Machine-learning estimates.

[ML-r2SCANh] tetragonal CaHgSn2P4 in I-4: static permittivity = 15
[an ML model of the study of a defect (r2SCAN+rVV10, against HSE06's band edges)] GeAs2Se4 in R-3m, Zn on Ge's site (remark: further charges may be stable): defect's formation energy in mid-gap, under the growth that favours it = 0.1 eV
[ML-r2SCAN+rVV10] orthorhombic Hg4SiSe6 in C222: energy of formation = -0.3 eV per atom
[ML-r²SCAN] tetragonal Ti2GaBiAu6 in I4/m: energy of formation = -0.2 eV per atom
[ML-r2SCAN with HSE06 band edges] tetragonal zirconium oxide, substitutional Cr on the Zr site (remark: further charges may be stable): transition level above valence band (+1/0) = 2.0 eV
[ML-r2SCAN with HSE06 band edges] AlN (0001)/Zr3Si2 interface (remark: this method failed a lab check): electron barrier = 2.2 eV
[ML-HSE06 with spin–orbit coupling] In0.125Ga0.875As–In0.75Ga0.25As0.0625P0.9375 heterointerface grown on GaAs(110) (remark: this method failed a lab check): hole barrier from the first layer into the second = 0.3 eV
[ML-HSE06 with spin–orbit coupling] monoclinic Zn2Sn2SbAs3 in C2: mean electron mass = 0.05 electron masses
[ML-r2SCAN+rVV10] Rb4Sc3Sb3Se8 in P-3m1: energy of formation = -1.4 eV per atom
[ML-r²SCAN] ZnCo2P2 in P4/mmm: resistivity at 300 K = 22 μΩ cm
[ML-r2SCAN with HSE06's shift] melt-quenched amorphous AsSbSe (atomic ratio As:Sb:Se = 13:17:70) (remark: a learned potential made the glass; this method failed a lab check): estimated Tauc gap = 1.3 eV
[ML-r²SCAN] tetragonal Hf2RhPd in P4/mmm: energy of formation = -0.7 eV per atom
[ML-r2SCAN+rVV10] trigonal KNaPb2As2 in P3m1: estimated band gap = 0.4 eV
[ML-r²SCAN] Ba3Sr3Mg2Nb4O18 in P-1, neutral O vacancy, O-rich: defect formation energy = 6.2 eV
[ML-r²SCAN] GeTi6Ru7 in R-3, (07-72) surface: surface energy = 3.0 J/m²
[ML-r²SCAN] tetragonal Ni2SnAs4Au in I4_1md: bulk modulus = 102 GPa
[ML-r2SCAN with HSE06 band edges] tetragonal Si3TiO8 in I-42m, Ti on the Si site, in the growth that favours it most (remark: further charges may be stable): formation energy with Fermi level in mid gap = 0.6 eV
[ML-r²SCAN] tetragonal Ba2Zn3CaAl4 in P-4m2: estimated band gap = 0.0 eV
[ML-r²SCAN] YAgSn3 in I4mm, neutral Y vacancy, Y-rich: defect formation energy = 1.9 eV
[ML-r2SCAN+rVV10] B12H12Cl2N2Th in C2/c: hole mass = 8 m_e
[ML-r2SCAN+rVV10 with HSE06 band edges] Fm-3m Au(110) on I-42d CuGaSe2(103) (remark: this method failed a lab check): electron barrier = 0.7 eV
[an ML model of the study of adsorption in HSE06+D4 (starting from r2SCAN+rVV10's structures)] Ba9Zn8Pd3Au9 in P-1, (100) surface: adsorption energy of S by HSE06+D4 = -2.4 eV
[ML-HSE06 with spin–orbit coupling] Hg0.0625Cd0.9375S–In0.625Al0.375P heterointerface grown on Zn0.625Cd0.375Se(001) (remark: this method failed a lab check): electron barrier from the first layer into the second = 0.9 eV
[ML-r²SCAN] Mo3Re gate on a-ZrO2, with 4.5 interfacial O atoms per nm² (remark: a learned potential made the glass): unrelaxed work of separation = 3.2 J/m²